Surrogate-model predictions for possibly hypothetical materials (not calculations):

formula & space group & case & method & result \\
\hline
triclinic As2O7Zn2 & P-1, No. 2 & (001) facet & ML-r2SCAN meta-GGA & ionization potential 8.0 eV \\
monoclinic CaS3Sn2 & P21/m, No. 11 & temperature: 300 K & ML-r²SCAN+rVV10 & isotopically pure lattice thermal conductivity 1.5 W/(m K) \\
orthorhombic BaCuSb2 & Cmcm, No. 63 & - & ML-r2SCAN meta-GGA & resistivity at 300 K 29 μΩ cm \\
monoclinic Ga4InSn2 & C2/c, No. 15 & - & ML-r2SCAN meta-GGA & predicted band gap 0.0 eV \\